Machine-learning estimates, not calculations

1. film of cubic Fe4N(110) on zinc-blende AlSb(110): ML-predicted r²SCAN+rVV10 (remark: this method failed a lab check: work of separation) work per unit area to separate the interface into two free surfaces 1.8 J m-2
2. film of Pb(001) on BaWO4(101): ML-predicted r²SCAN+rVV10 (remark: this method failed a lab check: a work of adhesion's change between two substrates) reversible work per unit area to separate the interface into two free surfaces 0.33 J m-2
3. film of bcc W(100) on rhombohedral PdCoO2(01-15): ML-predicted r²SCAN+rVV10 work per unit area to separate the interface into two free surfaces 4.53 J m-2
4. film of cubic LaCd(111) on orthorhombic Ca2SnO4(010): ML-predicted r²SCAN+rVV10 (remark: this method failed a lab check: work of separation) work per unit area to separate the interface into two free surfaces 3.17 J m-2
5. P212121 Ag2GeO3(010) on I4/mcm KInTe2(110): ML-predicted r²SCAN+rVV10 work per unit area to separate the interface into two free surfaces 0.97 J m-2
6. Pm-3m YbIn(110) on R-3m RbDyO2(10-14): ML-predicted r²SCAN+rVV10 (remark: this method failed a lab check: work of separation) work per unit area to separate the interface into two free surfaces 1.01 J m-2
7. Mg(0001) on WSi2(001) (molybdenum disilicide structure): ML-predicted r²SCAN+rVV10 (remark: this method has passed no lab check, and failed one on pairs that react) reversible work per unit area to separate the interface into two free surfaces 2.12 J m-2
8. film of TaN(11-20) (P-6m2) on tetragonal TeO2(101): ML-predicted r²SCAN+rVV10 (remark: this method failed a lab check: work of separation) work per unit area to separate the interface into two free surfaces 3.38 J m-2
9. film of δ-Ni2Si(101) on orthorhombic PtSi(100): ML-predicted r²SCAN+rVV10 work per unit area to separate the interface into two free surfaces 3.33 J m-2
10. C2/m TaAs2(20-1) on I4/mcm Hf2Si(001): ML-predicted r²SCAN+rVV10 work per unit area to separate the interface into two free surfaces 3.73 J m-2
11. film of hexagonal Tc(0001) on orthorhombic Sr3As4(010): ML-predicted r²SCAN+rVV10 (remark: this method failed a lab check: work of separation) work per unit area to separate the interface into two free surfaces 2.15 J m-2
12. film of orthorhombic SrHfO3(010) on cubic CsF(100): ML-predicted r²SCAN+rVV10 work per unit area to separate the interface into two free surfaces 1.63 J m-2
13. film of L12 ScRh3(111) on fcc Rh(111): ML-predicted r²SCAN+rVV10 work per unit area to separate the interface into two free surfaces 5.03 J m-2
14. film of tetragonal ZnCN2(110) on tetragonal CaMoO4(101): ML-predicted r²SCAN+rVV10 work per unit area to separate the interface into two free surfaces 0.97 J m-2
15. film of antiperovskite K3AuO(100) on cubic CaTe(100): ML-predicted r²SCAN+rVV10 work per unit area to separate the interface into two free surfaces 0.35 J m-2
16. film of CuZn(110) on ZnAl2O4(001): ML-predicted r²SCAN+rVV10 (remark: this method failed a lab check: a work of adhesion's change between two substrates) reversible work per unit area to separate the interface into two free surfaces 0.88 J m-2